Surrogate-model predictions

| Formula | Method | Remark | Work of separation [J/m^2] |
|---|---|---|---|
| Cu2O(110)/PbClF(001) stack | surrogate r²SCAN+rVV10 | - | 0.65 |
| CuPd(110) on MoSi-ended Mo3Si(001) (A15 structure) | surrogate r²SCAN+rVV10 | this method has passed no lab check, and failed one on pairs that react | 3.92 |